Estimates, from a fitted model

We take the ML-estimated out-of-plane lattice constant of Cu4Si4C4Pb4BrO28 (I4/m) to be 6.74 Å.
We take the ML-estimated out-of-plane lattice constant of Eu3AsS4Br (P63mc) to be 9.57 Å.